Approximate values: calculated results with some random noise added.

Using approximate PBE0, we find that the (2−/−) CTL above the VBM for the silicon-chlorine pair (Si_Al–Cl_O) in alpha-aluminum oxide (remark: Cl_O–Si_Al(-2) has rearranged away from the named sites; the host may rearrange around Cl_O–Si_Al(-2)) is about 8.12 eV.
With exchange and correlation described by approximate DFT-r2SCAN, the (2+/3+) CTL above the VBM for the oxygen-arsenic pair (O_C–As_Si) in 4H-silicon carbide is about -0.4 eV.
For an oxygen divacancy (V_O–V_O) in disilicon dinitride oxide (Cmc21), the (−/0) CTL above the VBM at the approximate DFT-HSE06 level of theory is 4.9 eV.
For F on O's site next to N on O's site in α-Al2O3 (R-3c), the (2+/3+) CTL above the VBM at the approximate PBE0 level of theory is about 1.02 eV.
Within approximate DFT-r2SCAN, the (0/+) CTL above the VBM for the oxygen-zirconium pair (O_i–Zr_Si) in α-quartz silicon dioxide (P3221) comes to 0.8 eV.
Next is F on O's site next to interstitial H in HfZrO4 (Pc, an ordered alloy), where approximate DFT-r2SCAN puts the (0/2+) CTL above the VBM at 3.19 eV.
The approximate DFT-r2SCAN functional places the (+/2+) CTL above the VBM for a vacancy of O next to a vacancy of Ti in rutile TiO2 (P42/mnm) (remark: sensitive to the host's soft mode; the host may rearrange around v_O–v_Ti(+2); a lower state of v_O–v_Ti(+2) may be missing; the host may rearrange around v_O–v_Ti(+1)) at -0.3 eV.
The (+/2+) CTL above the VBM for N on C's site next to P on C's site in 4H-SiC (P63mc), according to approximate DFT-r2SCAN, is 1.61 eV.
At the approximate DFT-HSE06 level, the (0/2+) CTL above the VBM for the hydrogen-vacancy pair (H_i–V_As) in zinc-blende aluminum arsenide (F-43m) is about 0.67 eV.
Approximate DFT-HSE06 | a defect pair of vanadium incorporated on the silicon sublattice and phosphorus incorporated on the silicon sublattice in 4H-silicon carbide | (+/2+) CTL above the VBM | about 0.9 eV
Note on Sr on Zr's site next to a vacancy of O in monoclinic ZrO2 (P21/c): (−/0) CTL above the VBM with approximate PBE0 is about 4.55 eV.
